Estimated by a model fitted to DFT

With ML-r2SCAN meta-GGA, we obtain for Nb migration by the vacancy mechanism in SiC (F-43m) (3C, on Si's site, paired with a vacancy of Si, charge 0) a migration barrier of 5 eV.
With surrogate r2SCAN meta-GGA, we obtain for Sb<sub>i</sub> diffusion in β-silicon nitride (P6<sub>3</sub>/m, hexagonal) (charge state +1) a migration barrier of 0.09 eV.
Calculations on As migration by the interstitial mechanism in Y3Al5O12 (Ia-3d) (garnet, charge +1) with estimated r2SCAN meta-GGA yield a migration barrier of 0.82 eV.
Calculations on C migration by the interstitial mechanism in ZnSe (F-43m) (zinc-blende, charge -2) with ML-predicted r2SCAN meta-GGA yield a migration barrier of 1.05 eV.
Calculations on Ge migration by the interstitial mechanism in GaN (P63mc) (wurtzite, charge 0) with ML-estimated r2SCAN meta-GGA yield a migration barrier of 1.2 eV.
With estimated r2SCAN meta-GGA, we obtain for Vac<sub>As</sub>-mediated C<sub>As</sub> diffusion in zinc-blende gallium arsenide (F-43m, cubic) (charge state 0) a migration barrier of 2.59 eV.
Calculations on Ga<sub>i</sub> diffusion in zinc-blende ZnTe (F-43m, cubic) (charge state -1) with ML-r2SCAN meta-GGA yield a migration barrier of 0.87 eV.
Calculations on Pd<sub>i</sub> diffusion in diamond-cubic silicon (Fd-3m, cubic) (charge state +2) with surrogate HSE06 hybrid DFT yield a migration barrier of 0.78 eV.
With ML-predicted r2SCAN meta-GGA, we obtain for Mo migration by the interstitial mechanism in Cu2O (Pn-3m) (cuprite, charge +3) a migration barrier of 1.08 eV.
Calculations on Sr migration by the vacancy mechanism in BeO (P63mc) (wurtzite, on Be's site, paired with a vacancy of Be, charge -2) with surrogate r2SCAN meta-GGA yield a migration barrier of 2.88 eV.
Calculations on Vac<sub>Al</sub>-mediated P<sub>Al</sub> diffusion in corundum alumina (R-3c, rhombohedral) (charge state -3) with surrogate HSE06 hybrid DFT yield a migration barrier of 2.63 eV.
Calculations on Mn migration by the interstitial mechanism in Si2N2O (Cmc21) (orthorhombic, charge +2) with estimated r2SCAN meta-GGA yield a migration barrier of 0.46 eV.